Machine-learning estimates, not calculations

crystal & functional & remark & result \\
\hline
Fm-3m Co2MnSi(110) on Fm-3m NbC(100) & ML-predicted r2SCAN+rVV10 & - & work of separation (WoS) 2.71 J m-2 \\
interface between In(101) and SrO-ended SrTiO₃(001) & ML-predicted r2SCAN+rVV10 & this method failed a lab check: a work of adhesion's change between two substrates & interfacial cleavage energy 0.62 J m-2 \\